ML-r2SCAN predicts that Sr13Mg4Al7 (P4/nmm) has a bulk modulus of 25.2 GPa. ML-r2SCAN gives Tm6Ta2Ge8MoIr6 (Amm2) a bulk modulus of 159 GPa. ML-r2SCAN gives Hf5Ti10Zn3Sb6 (Amm2) a bulk modulus of 124 GPa. ML-r2SCAN predicts that LaEu3Al4Pd8 (P63/mmc) has a bulk modulus of 91 GPa. ML-PBEsol predicts that TmLuCo3Si3 (P1) has a bulk modulus of 149 GPa. ML-r2SCAN+rVV10 gives CsInHf7O16 (P4/ncc) a bulk modulus of 123 GPa. ML-r2SCAN+U gives Pu12V5O26(PO4) (P-1) a bulk modulus of 156 GPa. ML-r2SCAN gives MoAl6 (Cmcm) a bulk modulus of 111 GPa. ML-r2SCAN gives Zr4AgZn5 (P4/mmm) a bulk modulus of 111 GPa. ML-r2SCAN gives Sc3CN (P3m1) a bulk modulus of 116 GPa. ML-r2SCAN predicts that KTlZnB2O5 (P-1) has a bulk modulus of 27.2 GPa. ML-r2SCAN+rVV10 predicts that Nb5P7O30 (P2) has a bulk modulus of 57 GPa. ML-r2SCAN+U gives Hg2NiPoO6 (R-3) a bulk modulus of 144 GPa. ML-r2SCAN predicts that Ta2BTl (P-42m) has a bulk modulus of 154 GPa. ML-r2SCAN predicts that Ca3Ru2Ge4 (C2/m) has a bulk modulus of 74 GPa. ML-r2SCAN gives Y2Zn15Ga2 (R-3m) a bulk modulus of 94 GPa.